Machine-learning estimates, not calculations

crystal  symmetry  system  method  remark  result
sapphire (Al₂O₃)  -  Cd-F pair (Cd_{Al}–Fᵢ)  ML-HSE06  -  binding energy (positive if they attract) (Cd_Al(-1) + F_i(0) → Cd_Al–F_i(-1)) 0.42 eV
cubic Sc₂O₃  -  Al-In pair (Al_{Sc}–In_{Sc})  ML-HSE06  shallow levels aren't counted  transition level above valence band (+1/0) 0.52 eV
2H-WSe₂  -  Hf-Re pair (Hf_{W}–Re_{W})  ML-estimated HSE06  -  binding energy (positive if they attract) (Hf_W(-2) + Re_W(+1) → Hf_W–Re_W(-1)) 0.87 eV
c-In₂O₃  -  Ti-N pair (Ti_{In}–Nᵢ)  ML-estimated HSE06  -  binding energy (positive if they attract) (Ti_In(+1) + N_i(0) → Ti_In–N_i(+1)) 0.52 eV
BN  F4̄3m, #216  Ca-Mg pair (Ca_{B}–Mg_{B})  estimated HSE06  shallow levels aren't counted  transition level above valence band (+2/+1) 0.02 eV
bixbyite Y₂O₃  -  pair made of a Cu dopant on an Y site and vanadium at an interstitial site  surrogate HSE06  shallow levels aren't counted  transition level above valence band (+1/0) 3.01 eV
argutite (GeO₂)  -  Br-F pair (Br_{O}–F_{O})  ML-predicted HSE06  -  binding energy (positive if they attract) (Br_O(+1) + F_O(+1) → Br_O–F_O(+2)) -0.12 eV
diamond-cubic Ge  -  vacancy-mediated Sn diffusion on the Ge sublattice, charge state +2  ML-predicted r²SCAN  -  migration barrier 1.3 eV
4H-SiC  P63mc  Ga on C's site next to interstitial Cu  ML-predicted HSE06  shallow levels aren't counted  transition level above valence band (+1/0) 0.79 eV
cassiterite (SnO₂)  -  Si-Sr pair (Si_{Sn}–Sr_{Sn})  surrogate HSE06  -  binding energy (positive if they attract) (Si_Sn(0) + Sr_Sn(0) → Si_Sn–Sr_Sn(0)) 1.23 eV
monoclinic HfO₂  -  P-Cr pair (P_{Hf}–Crᵢ)  ML-estimated HSE06  shallow levels aren't counted  transition level above valence band (+1/0) 3.74 eV
rhombohedral LaAlO₃  R3̄c, #167  Cd-Ni pair (Cd_{Al}–Niᵢ)  surrogate HSE06  -  binding energy (positive if they attract) (Fermi level at mid-gap) 0.46 eV
zinc blende GaAs  F4̄3m, #216  Be-H pair (Be_{Ga}–Hᵢ)  ML-predicted HSE06  -  binding energy (positive if they attract) (Fermi level at the valence band's top) 0.74 eV
low quartz (SiO₂)  -  Mg-Na pair (Mg_{Si}–Naᵢ)  ML-estimated HSE06  shallow levels aren't counted  transition level above valence band (+2/+1) 0.28 eV
zinc blende GaP  -  diffusion of interstitial Y, charge state +3  ML-estimated HSE06  -  migration barrier 1.67 eV
hexagonal GaN  -  I-vacancy pair (I_{N}–V_{N})  surrogate HSE06  shallow levels aren't counted  transition level below conduction band (+2/+1) 1 eV
β-Ga₂O₃  -  diffusion of interstitial Ge, charge state 0  ML-predicted r²SCAN  -  migration barrier 0.41 eV
monoclinic ZrO₂  P2₁/c, #14  Re-Ta pair (Re_{Zr}–Ta_{Zr})  ML-predicted HSE06  shallow levels aren't counted  transition level below conduction band (0/-1) 0.54 eV
MgO  Fm-3m  Hf on Mg's site next to Ti on Mg's site  ML-estimated HSE06  -  binding energy (positive if they attract) (Hf_Mg(0) + Ti_Mg(0) + e⁻ → Hf_Mg–Ti_Mg(-1)) 0.56 eV
antiferrodistortive SrTiO₃  -  N-Na pair (N_{O}–Naᵢ)  ML-estimated HSE06  shallow levels aren't counted  transition level above valence band (+3/0) 1.55 eV
zinc blende InP  F4̄3m, #216  Mn-Mn pair (Mnᵢ–Mnᵢ)  ML-predicted HSE06  shallow levels aren't counted  transition level above valence band (+1/0) 1.01 eV
hexagonal La2O3  P-3m1  Zr on La's site next to interstitial F  ML-estimated HSE06  shallow levels aren't counted  transition level above valence band (+1/0) 0.84 eV
diamond cubic Si  Fd-3m  As on Si's site next to interstitial Cu  surrogate HSE06  -  binding energy (positive if they attract) (As_Si(+1) + Cu_i(+1) → As_Si–Cu_i(+2)) -0.42 eV
diamond (C)  -  Pt-Sb pair (Pt_{C}–Sb_{C})  estimated HSE06  shallow levels aren't counted  transition level above valence band (+2/+1) 0.27 eV
zircon-type HfSiO₄  -  P-Sc pair (P_{Hf}–Sc_{Si})  ML-HSE06  shallow levels aren't counted  transition level above valence band (+2/+1) 0.19 eV
rutile TiO2  P42/mnm  Al on Ti's site next to interstitial Mn  surrogate HSE06  -  binding energy (positive if they attract) (Al_Ti(-1) + Mn_i(+2) → Al_Ti–Mn_i(+1)) 0.45 eV
ordered Hf₀.₅Zr₀.₅O₂  Pc, #7  Ca-Sr pair (Ca_{Zr}–Sr_{Hf}), ordered mixed crystal  ML-predicted HSE06  -  binding energy (positive if they attract) (Ca_Zr(0) + Sr_Hf(+1) → Ca_Zr–Sr_Hf(+1)) 0.86 eV
wurtzite ZnO  -  vacancy-mediated Y diffusion on the Zn sublattice, charge state -1  ML-r²SCAN  -  migration barrier 1.32 eV
fluorite-type CaF₂  -  vacancy-mediated Mo diffusion on the Ca sublattice, charge state -2  ML-predicted r²SCAN  -  migration barrier 2.5 eV
zinc blende ZnSe  F4̄3m, #216  O-Sn pair (O_{Se}–Sn_{Zn})  surrogate HSE06  shallow levels aren't counted  transition level above valence band (+2/0) 1.39 eV